| formula | space group | system | theory | remark | result |
|---|---|---|---|---|---|
| HgZnSe2 | P-4m2 | at 300 K | ML-r2SCAN+rVV10 | - | isotopically pure lattice thermal conductivity 1.2 W/(m K) |
| P4mm BaTiO3(100) on Fm-3m SnTe(111) | - | - | ML-r2SCAN+rVV10 | this method failed a lab check | work of separation 0.5 J/m² |